# Values estimated by a neural network for materials that may not exist

Q: What does ML-DFT (r2SCAN) give for the (0001) surface of Y3ScO6 (R-3)?
A: The ionisation energy is 4.46 eV.

Q: What does ML-r²SCAN+rVV10 give for the (10-10) surface of Ag3Mg2AsO6 (P63/mcm)?
A: The ionisation energy is 5.44 eV.

Q: What does ML-r²SCAN+rVV10 give for the CrRb2Se2(010) surface (Ibam)?
A: The ionisation energy is 2.37 eV.

Task: estimate the ML-r²SCAN+D4 result for the AuBe4LiI6Cl6(11-20) surface (R-3m).
Answer: ionisation energy 6.62 eV

Task: estimate the ML-DFT (r2SCAN) result for the (001) surface of CaZnSnN2 (Pbca).
Answer: ionisation energy 4.08 eV

Q: What does ML-r²SCAN+U give for the magnesium wolframate(010) surface (P2/c)?
A: The ionisation energy is 7.33 eV.

Q: What does ML-DFT (r2SCAN) give for the NbBaTlS4(10-1) surface (Cm)?
A: The ionisation energy is 5.82 eV.

Task: estimate the ML-DFT (r2SCAN) result for the monazite praseodymium(III) phosphate(011) surface (remark: 4f levels left out).
Answer: ionisation energy 7.25 eV